Values estimated by a neural network for known or invented materials (not simulated directly):

Calculations on the KNbxSb1−xO3 (x = 0.5)/BaSnxTi1−xO3 (x = 0.25) heterojunction, pseudomorphic on SrZrO3(001) with an ML model of a dielectric-dependent hybrid with spin–orbit coupling (remark: this method failed a lab check) yield an E_c(BaSn0.25Ti0.75O3) - E_c(KNb0.5Sb0.5O3) of -0.37 eV.
Calculations on the NaSbO3/LaAlxIn1−xO3 (x = 0.5) heterojunction, pseudomorphic on LSAT(001) with an ML model of a dielectric-dependent hybrid with spin–orbit coupling (remark: this method failed a lab check) yield an E_c(LaAl0.5In0.5O3) - E_c(NaSbO3) of 3.52 eV.
With an ML model of a dielectric-dependent hybrid with spin–orbit coupling, we obtain for the PbHfxGe1−xO3 (x = 0.75)/KNbO3 heterojunction, pseudomorphic on PrScO3(001) (remark: this method failed a lab check) an E_c(KNbO3) - E_c(PbHf0.75Ge0.25O3) of -1.13 eV.
Calculations on the SrSnxTi1−xO3 (x = 0.5)/SrxPb1−xTiO3 (x = 0.5) heterojunction, pseudomorphic on KTa0.25Nb0.75O3(001) with an ML model of a dielectric-dependent hybrid with spin–orbit coupling (remark: this method failed a lab check) yield an E_c(Sr0.5Pb0.5TiO3) - E_c(SrSn0.5Ti0.5O3) of -1.29 eV.
Calculations on La0.5Y0.5InO3/La0.5Y0.5Al0.25Sc0.75O3 on NaNbO3(001) with an ML model of a dielectric-dependent hybrid with spin–orbit coupling (remark: this method failed a lab check) yield an E_c(La0.5Y0.5Al0.25Sc0.75O3) - E_c(La0.5Y0.5InO3) of 1.29 eV.
Calculations on the PbZrO3/SrSnxTi1−xO3 (x = 0.75) heterojunction, pseudomorphic on GdScO3(001) with an ML model of a dielectric-dependent hybrid with spin–orbit coupling (remark: this method failed a lab check) yield an E_c(SrSn0.75Ti0.25O3) - E_c(PbZrO3) of 0.63 eV.
Calculations on the NaNbO3/PbTiO3 heterojunction, pseudomorphic on LaAl0.5Ga0.5O3(001) with an ML model of a dielectric-dependent hybrid with spin–orbit coupling (remark: this method failed a lab check) yield an E_c(PbTiO3) - E_c(NaNbO3) of 0.23 eV.
Calculations on KTaO3/SrHf0.25Ti0.75O3 on KTaO3(001) with an ML model of a dielectric-dependent hybrid with spin–orbit coupling (remark: this method failed a lab check) yield an E_c(SrHf0.25Ti0.75O3) - E_c(KTaO3) of 0.10 eV.